ML estimates for materials that may not exist.

Within ML-r²SCAN, In$_{4}$Se$_{8}$Sn (space group R3m) is found to have an absolute value of the hydrostatic piezoelectric charge coefficient of 1.0 pC/N.

Within ML-r²SCAN, ordered Cd$_{0.75}$Zn$_{0.25}$Se (space group P$\bar{4}$3m) is found to have an absolute value of the hydrostatic piezoelectric charge coefficient of 0.0 pC/N.

Within ML-r²SCAN, CsSr(NO2)3 (space group R3) is found to have an absolute value of the hydrostatic piezoelectric charge coefficient of 0.4 pC/N.

Within ML-r²SCAN, N$_{5}$PrSi$_{3}$ (space group P2$_{1}$2$_{1}$2$_{1}$) is found to have an absolute value of the hydrostatic piezoelectric charge coefficient of 0.2 pC/N.